Rough figures, taken from calculations and perturbed at random.

Result for a strontium–vacancy defect pair (Sr(Hf)–V(O)) in monoclinic HfO2 (P21/c) (remark: at or just beyond a band edge in HSE06), approximate HSE06 level, E_CBM - E(2−/3−): about -0.65 eV.
Checked the approximate r²SCAN+rVV10 with HSE06 band edges valence band discontinuity ΔEv (positive if higher in HfNBr) for Bi2Se3 on HfNBr (remark: this method failed a lab check: barrier for holes) and got -0.78 eV.
For orthorhombic PbO(100) on tetragonal Na2HgO2(001), the conduction band discontinuity ΔEc (positive if higher in PbO) expected from approximate r²SCAN+rVV10 with HSE06 band edges is about -0.7 eV.
What does approximate r2SCAN give for the energy to transfer the dopant from the AlN interior to the interface of Si_Al or Si_Ga at the AlN/GaN(0001) interface (2.85 × 10¹⁴ atoms per square centimeter)? -0.45 eV.
The short answer is that the approximate HSE06 complex binding energy (isolated defects minus complex) for neutral defects for As on C's site next to B on C's site in C (Fd-3m) is 6.34 eV.
Using approximate HSE06, we find that the complex binding energy (isolated defects minus complex) for Fermi energy at the valence band edge for a chlorine–rhenium defect pair (Cl(S)–Re(Mo)) in 2H-MoS2 (remark: the donor level of Re_Mo is probably too deep) is about -0.3 eV.
When interstitial Cl at the Ge/Si(110) interface (1.59 × 10¹⁴ atoms per square centimeter) (remark: another sort of site lies lower) is treated with approximate HSE06, the substitutional impurity energy in the first atomic plane of germanium, referenced to the principal interfacial site is 0.0 eV.
The approximate HSE06+SOC number for the electron injection barrier shift of B for Si in plane 1 (site 1, with 1 Ti and 4 Si as neighbours) at a contact of amorphous Ti0.50Si0.50 on Si, sample 23 is 0.2 eV.
The short answer is that the approximate r2SCAN ΔE (substituting for Ge in Ge atomic layer 7, with respect to the main interfacial site) for Al in place of Ge at the interface of GaAs on Ge(001) (1.55×10¹⁴ per cm²) is 0.73 eV.
Approximate r²SCAN+rVV10 puts the unrelaxed separation energy per unit area for ML WSSe (S side down) on a ZrSiSe electrode at 0.1 J/m^2.
Result for Ga replacing Ge or Si at the interface between Si0.5Ge0.5 and the Si(110) substrate (0.6 × 10¹⁴ atoms per square centimeter) (remark: the alloy is an ordered stand-in), approximate r2SCAN level, solute segregation energy ΔE_seg referenced to a bulk-like site in Si: about -0.18 eV.
